crystal	space group	system	theory	result
Al2O2Se	P-3m1	T = 300 K	ML-r²SCAN	lattice thermal conductivity (c) 15.7 W/(m K)
Ba4PNSe	Cmcm	-	ML-r2SCAN shifted to the HSE06 gap	estimated onset above band gap 0.293 eV
CePtRh	Pnma	-	ML-r²SCAN	spin polarisation at Fermi level 51 %
Al3Au2PtZrHf2	Amm2	-	ML-r²SCAN	interband ε2 (2 eV) 21.1